Surrogate-model predictions

Pt(001) on Ti-ended TiB2(0001) (aluminium diboride structure) / ML-predicted r2SCAN+rVV10 (remark: this method has passed no lab check, and failed one on pairs that react) / work of separation: 7.16 J m-2
Fdd2 Sr3P4(100) on Pnma LaYO3(100) / ML-predicted r2SCAN+rVV10 / work of separation: 1.33 J m-2
face-centered cubic Ac(111) on an orthorhombic Pd3S(111) substrate / ML-predicted r2SCAN+rVV10 / work of separation: 3.49 J m-2
mullite-type Bi2Al4O9(100) on a cubic GaAs(110) substrate / ML-predicted r2SCAN+rVV10 / work of separation: 0.63 J m-2
tetragonal Zr3Te(100) on a CrB-type NiB(010) substrate / ML-predicted r2SCAN+rVV10 / work of separation: 2.88 J m-2
face-centered cubic Pt(110) on a cubic FeNi3(110) substrate / ML-predicted r2SCAN+rVV10 / work of separation: 4.68 J m-2
hexagonal Ti(0001) on a monoclinic ZrS3(001) substrate / ML-predicted r2SCAN+rVV10 (remark: this method failed a lab check: work of separation) / work of separation: 3.92 J m-2
Cu(001) on LiF(110) (rock salt structure) / ML-predicted r2SCAN+rVV10 (remark: this method failed a lab check: a work of adhesion's change between two substrates) / work of separation: 0.56 J m-2
monoclinic MoTe2(001) on a tetragonal Pr2O2Te(103) substrate / ML-predicted r2SCAN+rVV10 (remark: this method failed a lab check: work of separation) / work of separation: 0.44 J m-2
cubic C(110) on a cubic BaS(100) substrate / ML-predicted r2SCAN+rVV10 / work of separation: 0.79 J m-2
F-43m ScNiSb(110) on R-3m B6P(10-11) / ML-predicted r2SCAN+rVV10 / work of separation: 2.73 J m-2
CuZn(110)/CaWO4(001) (scheelite structure) / ML-predicted r2SCAN+rVV10 (remark: this method failed a lab check: a work of adhesion's change between two substrates) / work of separation: 0.44 J m-2
tetragonal Hf2Si(001) on an α-V3S(100) substrate / ML-predicted r2SCAN+rVV10 / work of separation: 3.95 J m-2
hexagonal SrAg5(0001) on a cubic BaF2(111) substrate / ML-predicted r2SCAN+rVV10 (remark: this method failed a lab check: work of separation) / work of separation: 0.56 J m-2
hexagonal ZrB2(11-20) on a trigonal BaMg2As2(10-11) substrate / ML-predicted r2SCAN+rVV10 (remark: this method failed a lab check: work of separation) / work of separation: 1.36 J m-2
P63/mmc Na3P(0001) on Pnma Sr2Si(010) / ML-predicted r2SCAN+rVV10 / work of separation: 0.91 J m-2
D03 LaMg3(111) on a hexagonal Ti(10-10) substrate / ML-predicted r2SCAN+rVV10 / work of separation: 2.76 J m-2
tetragonal Sn(100) on a D0a Cu3Al(001) substrate / ML-predicted r2SCAN+rVV10 / work of separation: 1.77 J m-2
Pm-3m ScAl3(110) on Pm-3m YbPd(110) / ML-predicted r2SCAN+rVV10 / work of separation: 2.41 J m-2
tetragonal Sr4P2O(001) on a trigonal GaPO4(10-12) substrate / ML-predicted r2SCAN+rVV10 / work of separation: 1.71 J m-2
P63/mmc NiSb(0001) on Pnma NiGe(101) / ML-predicted r2SCAN+rVV10 / work of separation: 3.22 J m-2
Fm-3m ZrN(100) on Cmcm InBr(010) / ML-predicted r2SCAN+rVV10 (remark: this method failed a lab check: work of separation) / work of separation: 0.97 J m-2
orthorhombic Pd2B(101) on a tetragonal Pt3Ge(112) substrate / ML-predicted r2SCAN+rVV10 / work of separation: 3.26 J m-2
monoclinic La2Si2O7(001) on a cubic GeTe(100) substrate / ML-predicted r2SCAN+rVV10 / work of separation: 0.44 J m-2
C2/m Sr2Ru3O10(10-1) on P4/mmm TaRu(101) / ML-predicted r2SCAN+rVV10 / work of separation: 4.94 J m-2
P6222 NbSi2(0001) on P63/mcm Hf5Al3N(0001) / ML-predicted r2SCAN+rVV10 / work of separation: 3.75 J m-2
face-centered cubic Pd(100) on an orthorhombic HfTe5(010) substrate / ML-predicted r2SCAN+rVV10 / work of separation: 1.6 J m-2
monoclinic ScTaO4(010) on a hexagonal ZnO(10-10) substrate / ML-predicted r2SCAN+rVV10 / work of separation: 1.88 J m-2
face-centered cubic Rh(111) on a B2 NdCd(111) substrate / ML-predicted r2SCAN+rVV10 / work of separation: 3.85 J m-2
Pm-3m ErMg(100) on Fm-3m HfC(100) / ML-predicted r2SCAN+rVV10 / work of separation: 2.35 J m-2
Pnma CoB(210) on Fddd TiSi2(111) / ML-predicted r2SCAN+rVV10 / work of separation: 2.75 J m-2
full-Heusler Co2FeSi(111) on a rhombohedral NaLuS2(0001) substrate / ML-predicted r2SCAN+rVV10 (remark: this method failed a lab check: work of separation) / work of separation: 0.75 J m-2